Approximate values from a learned model (not first-principles results):

Within ML-r2SCAN+rVV10, a tetragonal PrOCl (001)/tetragonal Ba2SnO4 (001) stack is found to have an interface dipole of 0.15 eV.